Machine-learning estimates, not calculations

When a Na atom occupying a Ga lattice site paired with a Be atom occupying a Ga lattice site in beta-gallium oxide (C2/m, No. 12) is calculated with ML-estimated HSE06 (remark: shallow levels aren't counted), the transition level above valence band (+1/0) is 0.77 eV.
We ran ML-HSE06 on S on O's site next to a vacancy of Sc in cubic Sc2O3 (Ia-3) (remark: shallow levels aren't counted) and found that its transition level above valence band (-1/-3) is 3.23 eV.
We ran ML-estimated HSE06 on H in an interstitial position paired with a Nb atom occupying an Al lattice site in theta-alumina (remark: shallow levels aren't counted) and found that its transition level above valence band (+1/0) is 3.94 eV.
When N on O's site next to P on Ga's site in InGaZnO4 (P2/m) (an ordered alloy) is calculated with ML-estimated HSE06 (remark: shallow levels aren't counted), the transition level above valence band (+6/+2) is 0.58 eV.
We ran estimated HSE06 on Cd on Ga's site next to interstitial Fe in wurtzite GaN (P63mc) (remark: shallow levels aren't counted) and found that its transition level above valence band (+1/0) is 1.49 eV.
We ran ML-predicted HSE06 on Mn in an interstitial position paired with a Si atom occupying a Sb lattice site in gallium antimonide-I (remark: shallow levels aren't counted) and found that its transition level above valence band (+1/0) is 0.33 eV.
We ran ML-HSE06 on Si on O's site next to interstitial vanadium (V, which isn't a vacancy) in monoclinic HfO2 (P21/c) (remark: shallow levels aren't counted) and found that its transition level above valence band (0/-1) is 3.69 eV.
When a Zr atom occupying a Mg lattice site paired with a Sr atom occupying a Mg lattice site in magnesium oxide (Fm-3m, No. 225) is calculated with ML-HSE06 (remark: shallow levels aren't counted), the transition level above valence band (0/-1) is 6.5 eV.
When Sn on Al's site next to Zn on Al's site in wurtzite AlN (P63mc) is calculated with ML-estimated HSE06 (remark: shallow levels aren't counted), the transition level above valence band (0/-2) is 4.97 eV.
We ran estimated HSE06 on a Na atom occupying a C lattice site paired with a B atom occupying a Si lattice site in 4H-silicon carbide (remark: shallow levels aren't counted) and found that its transition level above valence band (-2/-3) is 2.85 eV.
When Hf on Si's site next to Y on Si's site in α-quartz SiO2 (P3221) is calculated with ML-HSE06 (remark: shallow levels aren't counted), the transition level above valence band (+1/0) is 1.18 eV.
When a Cu atom occupying a Zr lattice site paired with an Al atom occupying a Zr lattice site in ordered Hf0.5Zr0.5O2 (Pc, No. 7) (ordered alloy phase) is calculated with surrogate HSE06 (remark: shallow levels aren't counted), the transition level above valence band (-3/-4) is 3.26 eV.
When a Te atom occupying an O lattice site paired with a F atom occupying an O lattice site in alpha-quartz germanium dioxide (P3121, No. 152) is calculated with ML-HSE06 (remark: shallow levels aren't counted), the transition level above valence band (+1/-1) is 4.06 eV.
We ran ML-HSE06 on Cr in an interstitial position paired with a Be atom occupying a Zr lattice site in m-zirconia (remark: shallow levels aren't counted) and found that its transition level above valence band (+1/0) is 2.57 eV.
We ran ML-HSE06 on a vacancy on the Si sublattice paired with a Te atom occupying an O lattice site in hafnium silicate (I41/amd, No. 141) (remark: shallow levels aren't counted) and found that its transition level above valence band (-2/-4) is 4.49 eV.
When a Ga atom occupying a Si lattice site paired with an Au atom occupying a Ge lattice site in zincblende Si0.5Ge0.5 (ordered alloy phase) is calculated with ML-estimated HSE06 (remark: shallow levels aren't counted), the transition level above valence band (0/-1) is 0.39 eV.
When a Sn atom occupying a B lattice site paired with a C atom occupying a B lattice site in zincblende boron arsenide is calculated with estimated HSE06 (remark: shallow levels aren't counted), the transition level above valence band (+1/0) is 1.1 eV.
When C in an interstitial position paired with a vacancy on the Ti sublattice in rutile titanium dioxide is calculated with ML-estimated HSE06 (remark: shallow levels aren't counted), the transition level above valence band (0/-2) is 2.64 eV.